Values estimated by a neural network for real and hypothetical materials.

At the ML-DFT (r2SCAN) level, a neutral Ni vacancy in NiP2O6 (space group C2/c) (Ni-rich) shows a formation energy of 6.49 eV.
At the ML-DFT (r2SCAN) level, a neutral Pb vacancy (V<sub>Pb</sub>) in Ba<sub>4</sub>In<sub>2</sub>IrRuPb<sub>2</sub>O<sub>17</sub> (space group C2/m) (under lead-rich conditions) shows a formation energy of 5.26 eV.
According to ML-DFT (r2SCAN), a neutral O vacancy (V<sub>O</sub>) in Mg<sub>3</sub>P<sub>2</sub>O<sub>8</sub> (space group P6<sub>3</sub>/m) (under oxygen-rich conditions) has a formation energy of 5.11 eV.
According to ML-DFT (r2SCAN), a neutral La vacancy in La2Co2Ni15 (space group R-3m) (La-rich) has a formation energy of 4.31 eV.
According to ML-r2SCAN+rVV10, a neutral Cu vacancy (V<sub>Cu</sub>) in KCuHfTe<sub>3</sub> (space group Cmcm) (under copper-rich conditions) has a formation energy of 0.15 eV.
At the ML-DFT (r2SCAN) level, a neutral H vacancy (V<sub>H</sub>) in Pd<sub>6</sub>PH<sub>2</sub> (space group P4/mmm) (under hydrogen-rich conditions) shows a formation energy of 0.26 eV.
According to ML-DFT (r2SCAN), a neutral In vacancy (V<sub>In</sub>) in InMo<sub>6</sub>S<sub>8</sub> (space group P-1) (under indium-rich conditions) has a formation energy of 0.93 eV.
At the ML-r2SCAN+rVV10 level, a neutral S vacancy (V<sub>S</sub>) in KRhU<sub>2</sub>S<sub>4</sub> (space group Cmcm) (under sulfur-rich conditions) shows a formation energy of 3.78 eV.